Estimates for ideal, clean interfaces

formula & method & remark & work of interfacial separation [J/m2] \\
\hline
ZnAs(001) (Pbca)/Ag2BaSnSe4(010) (I222) junction & ML-estimated r²SCAN+rVV10 & - & 0.43 \\
Ti2O(10-10) (P-3m1)/NiSi2(111) (Fm-3m) junction & ML-estimated r²SCAN+rVV10 & - & 3.93 \\
Re(0001) (P6_3/mmc)/RbTbSe2(10-14) (R-3m) junction & ML-estimated r²SCAN+rVV10 & this method failed a lab check: work of separation & 1.25 \\
Pm-3m Sr3SnO(100) on P4/mmm TiAl(001) & ML-estimated r²SCAN+rVV10 & - & 2.05 \\
Nd2O3(0001) (P-3m1)/Sr4As2O(001) (I4/mmm) junction & ML-estimated r²SCAN+rVV10 & - & 0.69 \\
Na3As(0001) (P6_3/mmc)/CdS(0001)B (P6_3mc) junction & ML-estimated r²SCAN+rVV10 & - & 1.2 \\
RuB2(100) (Pmmn)/Ta4AlC3(0001) (P6_3/mmc) junction & ML-estimated r²SCAN+rVV10 & - & 4.86 \\
Ba2Nb5O9(001) (P4/mmm)/HfRu(100) (Pm-3m) junction & ML-estimated r²SCAN+rVV10 & - & 2.44 \\
LaPb3(110) (Pm-3m)/Ru(0001) (P6_3/mmc) junction & ML-estimated r²SCAN+rVV10 & - & 2.59 \\
Fm-3m Pt(110) on P-6m2 LiPd(0001) & ML-estimated r²SCAN+rVV10 & - & 3.79 \\
Ni3Sn4(100) (C2/m)/PbTe(100) (Fm-3m) junction & ML-estimated r²SCAN+rVV10 & this method failed a lab check: work of separation & 1.32 \\
Pnma Ru2Si(010) on Cmc21 Si2N2O(100) & ML-estimated r²SCAN+rVV10 & this method failed a lab check: work of separation & 2.52 \\
P63/mcm Sc5Si3(10-10) on C2/m Hf2Te(001) & ML-estimated r²SCAN+rVV10 & - & 1.93 \\
Cmcm YGe(001) on P63/mmc NiAs(10-10) & ML-estimated r²SCAN+rVV10 & - & 1.82 \\
BaAg5(11-21) (P6/mmm)/BiTaO4(010) (Pnna) junction & ML-estimated r²SCAN+rVV10 & this method failed a lab check: work of separation & 1.18 \\
P6/mmm YCu5(10-10) on P4/mmm PdHg(101) & ML-estimated r²SCAN+rVV10 & - & 2.61 \\
HfTe3(001) (P2_1/m)/SrRuO3(010) (Pnma) junction & ML-estimated r²SCAN+rVV10 & - & 0.91 \\
P6/mmm YbSi2(10-11) on R-3m Sb2Te3(0001) & ML-estimated r²SCAN+rVV10 & this method failed a lab check: work of separation & 0.61 \\
K2PdCl4(001) (P4/mmm)/Zr3GeO8(001) (I-42m) junction & ML-estimated r²SCAN+rVV10 & - & 0.25 \\
Ga2Te5(121) (I4/m)/InP(100) (F-43m) junction & ML-estimated r²SCAN+rVV10 & - & 0.91 \\
YSi(010) (Cmcm)/Pd3Te2(021) (Cmcm) junction & ML-estimated r²SCAN+rVV10 & - & 2.74 \\
V3Sb(111) (Pm-3n)/Ru(10-10) (P6_3/mmc) junction & ML-estimated r²SCAN+rVV10 & - & 5.22 \\
YSi2(101) (I4_1/amd)/CuAl(10-1) (C2/m) junction & ML-estimated r²SCAN+rVV10 & - & 2.01 \\
Pm-3m ScPt3(100) on Fm-3m RbCl(110) & ML-estimated r²SCAN+rVV10 & this method failed a lab check: work of separation & 0.5 \\